Estimated by a model fitted to DFT

With ML-predicted r2SCAN+rVV10, we obtain for Pm-3m CsPbCl3(100) on P21/m Bi2In4S9(100) a work of separation of 0.3 J/m². Calculations on an indium(101)/barium hexafluorogermanate (11-20) junction with ML-predicted r2SCAN+rVV10 (remark: this method failed a lab check: work of separation) yield a work of separation of 0.3 J/m².